| Formula | Space group | Functional | Remark | Result |
|---|---|---|---|---|
| Li4Ni2(PO4)F5 | Cmc21 | ML-r2SCAN+U | - | modulus of rigidity (G) 45 GPa |
| Ga7Sn | I4/mmm | ML-r²SCAN | - | estimated band-gap energy 0.0 eV |
| LaPaTe4 | R-3m | ML-r2SCAN+rVV10 | without LO-TO splitting | highest optical phonon frequency at Γ 143 1/cm |
| Ni6BaSe2 | I4mm | ML-r²SCAN | - | modulus of rigidity (G) 41 GPa |
| tetragonal VAcO4 | I41/amd | ML-r²SCAN | - | ε∞ 3.7 |
| trigonal HfZnN2 | P3m1 | ML-HSE | - | estimated band-gap energy 3.4 eV |
| Co3Ag on amorphous HfO2 | - | ML-r²SCAN | a learned potential made the glass; this method failed a lab check | eWF 4.1 eV |
| monoclinic Y3Si6N11 | P2/c | ML-r²SCAN | - | mh* 2.0 m_0 |